# Learned estimates of DFT results for known or invented materials (not simulated directly)

formula, method, remark, n-SBH [eV]
Zr₃Ga₂/Ge (110) metal-semiconductor junction, ML-r2SCAN with HSE06 band edges, this method failed a lab check, 0.52
MoRh3 on β-Ga2O3(010), ML-r2SCAN with HSE06 band edges, this method failed a lab check, 0.80